According to ML-DFT (LDA), hexagonal Lu2Ta3N4 (space group P6_3/mmc) has a predicted energy band gap of 0.00 eV.